Estimates, from a fitted model

Columns: ML-estimated formation enthalpy [eV/atom]; ML-estimated Hill shear modulus [GPa]; ML-estimated bulk modulus [GPa]
Co(NaO)2: -1.50 28.0 59
Li5ErFeO5: -2.38 56 100
SiMoC2: -0.02 121 230
KFe3Cl10: -1.23 8.5 18
Ba5Bi3: -1.05 15.3 29
B2Ge3O9: -2.19 43.7 60
K4ReNO4: -1.58 14.4 29
ErZn3: -0.40 44.1 79